A fitted model's guesses for real and hypothetical materials (not first-principles results):

We ran ML-r²SCAN+rVV10 on Ag2TeS [Cm, No. 8] and found that its vibrational Helmholtz free energy at 298 K is -59 meV atom⁻¹.

We ran ML-r2SCAN on Ba8TiIn2 [C2/m, No. 12] and found that its estimated band gap with SOC is 0.0 eV.

We ran ML-r²SCAN+U shifted to the HSE06 gap on TaMn2WO7 [P4_2nm, No. 102] and found that its direct optical absorption coefficient α at λ = 589 nm is 1 per μm.

We ran ML-r2SCAN on MgGa3SnP5 [P2/m, No. 10] and found that its ρ is 3.8 g cm⁻³.

When BaNi2Te3O8Cl2 [P2_1/c, No. 14] is calculated with ML-r²SCAN+U+rVV10, the separation of the two highest valence bands in the VBM spin channel is 0.01 eV.

We ran ML-r2SCAN on BiGa2S4 [P4/nnc, No. 126] and found that its B is 21 GPa.

When C13H17NO4 [P-1, No. 2] is calculated with ML-r²SCAN + spin-orbit coupling, the VB spin splitting is 0.0 meV.

When MoPd4Mg [Cmmm, No. 65] is calculated with ML-r2SCAN, the ε″ (interband, 2 eV) is 27.

We ran ML-r²SCAN+rVV10 on C24H16Cl4Cu2CoN8 [P-1, No. 2] and found that its Debye temp. is 276 K.

We ran ML-r2SCAN on Sr3La7 [C2/m] and found that its C13 is 8 GPa.

We ran ML-r²SCAN+U shifted to the HSE06 gap on MnCr2Ti3(PO4)6 [P1, No. 1] and found that its direct absorption edge (α = 10 μm⁻¹) is 2.4 eV.

We ran ML-r²SCAN+rVV10 on the (100) surface of CdInPS [Aea2] and found that its estimated band gap energy at the crystal face is 1.1 eV.

When PmCd [Pm-3m, No. 221] is calculated with ML-r2SCAN, the ratio of bulk modulus to shear modulus is 2.5.

We ran ML-r2SCAN on CsLaCr2O8 [P-3m1, No. 164] and found that its energy offset of the next same-spin conduction band is 0.0 eV.

We ran ML-r²SCAN+rVV10 shifted to the HSE06 gap on C3H5RbN4O3S [Pm, No. 6] and found that its direct optical absorption coefficient α at λ = 589 nm is 0 per μm.

When P-3m1 TiTe2(0001) on C2/c YNbO4(010) is calculated with ML-r²SCAN+rVV10 with HSE06 band edges (remark: this method failed a lab check), the hole barrier height is 3.4 eV.